Estimated by a model fitted to DFT

According to surrogate r2SCAN+rVV10, P-3m1 TiTe2(0001) on Fm-3m HfC(100) has a work of separation (WoS) of 0.78 J/m².
At the surrogate r2SCAN+rVV10 level, Pm-3m BaSnO3 (100)/Pmmm KAuO2 (010) shows a work of separation (WoS) of 0.66 J/m².
According to surrogate r2SCAN+rVV10, I4/mcm TiSb2 (101)/Pm-3m LaCd (100) has a work of separation (WoS) of 2.22 J/m².
At the surrogate r2SCAN+rVV10 level, I4_1md TaP (001)/Pnma MoGe2 (001) shows a work of separation (WoS) of 4.97 J/m².
At the surrogate r2SCAN+rVV10 level, Cmmm CdUO4 (010)/R-3c AlF3 (01-12) shows a work of separation (WoS) of 0.66 J/m².
At the surrogate r2SCAN+rVV10 level, P-62m Pd2Si (0001)/I4/mmm TiH2 (101) shows a work of separation (WoS) of 2.16 J/m².
According to surrogate r2SCAN+rVV10, Cmcm Nb2B3 (010)/Pm-3m RbHgF3 (110) (remark: this method failed a lab check: work of separation) has a work of separation (WoS) of 3.13 J/m².
According to surrogate r2SCAN+rVV10, Fm-3m Ac(111) on F-43m CdS(110) (remark: this method failed a lab check: work of separation) has a work of separation (WoS) of 1.78 J/m².
At the surrogate r2SCAN+rVV10 level, P6/mmm ZrB2 (0001)/Pm-3m Rb3AuO (110) (remark: this method failed a lab check: work of separation) shows a work of separation (WoS) of 0.67 J/m².
According to surrogate r2SCAN+rVV10, R-3m Ti8C5 (0001)/Pnma LaGaO3 (110) (remark: this method failed a lab check: work of separation) has a work of separation (WoS) of 3.03 J/m².
At the surrogate r2SCAN+rVV10 level, Cmc2_1 WP2 (021)/I4_1/a BaWO4 (112) (remark: this method failed a lab check: work of separation) shows a work of separation (WoS) of 0.61 J/m².
According to surrogate r2SCAN+rVV10, P6_3/mmc WSe2 (0001)/Pnna SnWO4 (010) has a work of separation (WoS) of 0.23 J/m².
According to surrogate r2SCAN+rVV10, P63/mmc Ti3SiC2(0001) on C2/m BiS2(110) (remark: this method failed a lab check: work of separation) has a work of separation (WoS) of 4.25 J/m².
According to surrogate r2SCAN+rVV10, Fm-3m NbC (100)/P6_3/mmc VP (10-10) has a work of separation (WoS) of 1.26 J/m².
According to surrogate r2SCAN+rVV10, I4/mmm In(001) on Cmcm InBr(010) (remark: this method failed a lab check: work of separation) has a work of separation (WoS) of 0.45 J/m².
At the surrogate r2SCAN+rVV10 level, Cmcm CrB(010) on F-43m BeSe(110) (remark: this method failed a lab check: work of separation) shows a work of separation (WoS) of 1.79 J/m².
At the surrogate r2SCAN+rVV10 level, Fm-3m YB12 (111)/Im-3m Mo (111) shows a work of separation (WoS) of 5.09 J/m².
According to surrogate r2SCAN+rVV10, I4/mmm Ba4As2O (001)/Fm-3m CdO (100) has a work of separation (WoS) of 0.91 J/m².
According to surrogate r2SCAN+rVV10, P-6m2 WN (10-10)/P-6m2 WC (11-20) has a work of separation (WoS) of 3.37 J/m².
According to surrogate r2SCAN+rVV10, Cmcm ScSi(010) on Im-3m Mo(110) has a work of separation (WoS) of 3.33 J/m².
At the surrogate r2SCAN+rVV10 level, Pm-3m LaMg (111)/Fddd TiSi2 (111) shows a work of separation (WoS) of 2.69 J/m².
At the surrogate r2SCAN+rVV10 level, I4/mcm Ir3Si (001)/P6_3mc Ru7B3 (10-10) shows a work of separation (WoS) of 4.65 J/m².
At the surrogate r2SCAN+rVV10 level, Fm-3m TbTe (100)/I-4 Ni3P (110) shows a work of separation (WoS) of 1.8 J/m².
According to surrogate r2SCAN+rVV10, P43212 ZnP2(001) on P63/mmc LiNbO2(0001) has a work of separation (WoS) of 0.6 J/m².
At the surrogate r2SCAN+rVV10 level, Pm-3m Ni3Si (110)/Pnma NiSi (001) shows a work of separation (WoS) of 5.43 J/m².
At the surrogate r2SCAN+rVV10 level, Fd-3m LuIr2(110) on I4/m Zr5Te4(100) shows a work of separation (WoS) of 2.17 J/m².
At the surrogate r2SCAN+rVV10 level, Pm-3m FeCo (110)/Pnma SrZrO3 (001) (remark: this method failed a lab check: work of separation) shows a work of separation (WoS) of 1.65 J/m².
At the surrogate r2SCAN+rVV10 level, P-6m2 WC (10-10)/P4/mbm Nb3B2 (100) shows a work of separation (WoS) of 5.29 J/m².
According to surrogate r2SCAN+rVV10, AgMg(110) on B-ended Mo2B(001) (CuAl2 structure) (remark: this method has passed no lab check, and failed one on pairs that react) has an interfacial cleavage energy of 2.67 J/m².
According to surrogate r2SCAN+rVV10, Fddd TiGe2 (111)/P4/mbm Mo3B2 (100) has a work of separation (WoS) of 3.86 J/m².
According to surrogate r2SCAN+rVV10, P-31c Ti3O (0001)/P6_3/mmc SrCuAs (0001) (remark: this method failed a lab check: work of separation) has a work of separation (WoS) of 1.01 J/m².
According to surrogate r2SCAN+rVV10, a Be (0001)/MnP-structured NiSi (210) stack (remark: this method has passed no lab check, and failed one on pairs that react) has an interfacial cleavage energy of 2.98 J/m².